These calculated values have been blurred a little, so none is exact

| Crystal | Case | Method | Binding energy, neutral complex from neutral partners [eV] |
|---|---|---|---|
| monoclinic HfO2 | 1NN complex of N occupying one O site with the Sc-on-Hf substitution | approximate HSE06 | 1.63 |